Estimates for ideal, clean interfaces

Within ML-estimated r2SCAN+rVV10, SrS(100) on RbGeI3(100) is found to have a work of separation of 0.3 J/m². Within ML-estimated r2SCAN+rVV10, Fd-3m LiGa(100) on Fd-3m Ge(110) (remark: this method failed a lab check: work of separation) is found to have a work of separation of 1.7 J/m². Within ML-estimated r2SCAN+rVV10, YZn(111) on Ta5N6(0001) is found to have a work of separation of 3.5 J/m². Within ML-estimated r2SCAN+rVV10, LaPb3(111) on NiAl(111) is found to have a work of separation of 2.3 J/m². Within ML-estimated r2SCAN+rVV10, I4/mcm Hf2Si(101) on Pm-3m BaZrO3(100) (remark: this method failed a lab check: work of separation) is found to have a work of separation of 2 J/m². Co(0001) on ZrN(110) (rock salt structure) was studied in ML-estimated r2SCAN+rVV10 (remark: this method has passed no lab check, and failed one on pairs that react), where its work of separation equals 3.4 J/m². P63/mmc Zr(0001) on Pmc21 AlGaN2(100) [wurtzite (11-20)] was studied in ML-estimated r2SCAN+rVV10 (remark: this method failed a lab check: work of separation), where its work of separation equals 3.3 J/m². NiAl(110) on CaPtO3(010) was studied in ML-estimated r2SCAN+rVV10 (remark: this method failed a lab check: work of separation), where its work of separation equals 2.9 J/m².